Estimated by a model fitted to DFT

Task: estimate the surrogate hybrid DFT (HSE06) result for a vacancy of O next to interstitial Li in alpha-Al2O3 (space group R-3c).
Answer: pairing energy for (V$_\text{O}$-Li$_\text{i}$)$^{+}$ formed from V$_\text{O}^{0}$ + Li$_\text{i}^{+}$ (energy released on pairing) 1.02 eV

Task: estimate the ML-hybrid DFT (HSE06) result for Mo on the Ga site next to P on the Ga site in beta-Ga$_2$O$_3$ (remark: shallow levels aren't counted).
Answer: (2+/0) transition level above the valence band 3.64 eV

Q: What does ML-predicted hybrid DFT (HSE06) give for B on C's site next to Ga on Si's site in 3C-SiC (space group F-43m)?
A: The pairing energy for (B$_\text{C}$-Ga$_\text{Si}$)$^{0}$ formed from B$_\text{C}^{0}$ + Ga$_\text{Si}^{0}$ (energy released on pairing) is 1.21 eV.

Task: estimate the ML-estimated hybrid DFT (HSE06) result for Li on B's site next to interstitial Cu in h-BN (space group P63/mmc).
Answer: pairing energy for (Li$_\text{B}$-Cu$_\text{i}$)$^{0}$ formed from Li$_\text{B}^{-}$ + Cu$_\text{i}^{+}$ (energy released on pairing) 3.4 eV

Q: What does ML-predicted DFT (r2SCAN) give for I$_\text{i}$ diffusion in In1 P1 (space group F-43m) (zinc-blende, q=-1)?
A: The migration barrier is 1.01 eV.

Task: estimate the estimated hybrid DFT (HSE06) result for Cl on S's site next to interstitial F in 2H-MoS2 (space group P63/mmc).
Answer: pairing energy for (Cl$_\text{S}$-F$_\text{i}$)$^{-}$ formed from Cl$_\text{S}^{0}$ + F$_\text{i}^{-}$ (energy released on pairing) 0.26 eV

Q: What does estimated hybrid DFT (HSE06) give for Ag on Zn's site next to interstitial Cr in wurtzite ZnO (space group P63mc)?
A: The pairing energy for (Ag$_\text{Zn}$-Cr$_\text{i}$)$^{+}$ formed from Ag$_\text{Zn}^{-}$ + Cr$_\text{i}^{2+}$ (energy released on pairing) is 1.71 eV.

Q: What does ML-predicted hybrid DFT (HSE06) give for As on Ga's site next to interstitial C in wurtzite GaN (space group P63mc) (remark: shallow levels aren't counted)?
A: The (3+/2+) triple donor level above the valence band is 0.45 eV.